Estimates, from a fitted model

# ML-estimated energy of formation [eV/atom]
HfC₀.₄₉Ga₀.₄₉, -0.8
Pr₂Mn₂O₇ (Fd-3m), -2.9
Yb₃Hf, -0.04
Fe₃Cu₆Ge₄Se₁₃, -0.32
MnSiB, -0.33
K₈SrHg₃O₈, -1.4
Ca2MgPt2O7, -2.0
HoCo₂Si₂C, -0.58
La₉Ni₄ (C2/m), -0.23
SbRuO4, -1.4
CoS₀.₉₉₇₅Se₀.₃₃₂₅ (Fd-3m), -0.51
ErO₃Ho, -3.9
H₈InN₁₀, 0.10
Ce₁₀Te₁₄O (I4₁/acd), -1.9
Co1.51Pt0.49, -0.11
Sn₂O, -0.8